# Properties predicted by machine learning for possibly hypothetical materials

Sr3W2O3S4 (P63) / ML-r2SCAN / Debye temperature of the mean phonon frequency: 480 K
LiNdTe2 (No. 166) / ML-r2SCAN+rVV10 / Debye temperature of the mean phonon frequency: 218 K
CaYPd5P2 (No. 123) / ML-r2SCAN / Debye temperature of the mean phonon frequency: 310 K
Y5Al3As4 (No. 127) / ML-r2SCAN / Debye temperature of the mean phonon frequency: 327 K
AgCrO2F2 (No. 11) / ML-r2SCAN+U / Debye temperature of the mean phonon frequency: 585 K
AgZnAs (No. 216) / ML-r2SCAN / Debye temperature of the mean phonon frequency: 213 K
Ga2Ti2O7 (No. 12) / ML-r2SCAN / Debye temperature of the mean phonon frequency: 747 K
Ca6TiSiO10 (No. 194) / ML-r2SCAN / Debye temperature of the mean phonon frequency: 679 K
Y2MoO6 (No. 5) / ML-r2SCAN+U / Debye temperature of the mean phonon frequency: 695 K
NaO2 (Pbca) / ML-r2SCAN / Debye temperature of the mean phonon frequency: 565 K
SrYO(BO3) (No. 62) / ML-r2SCAN / Debye temperature of the mean phonon frequency: 832 K
RbLiCe2Se4 (No. 63) / ML-r2SCAN+rVV10 / Debye temperature of the mean phonon frequency: 266 K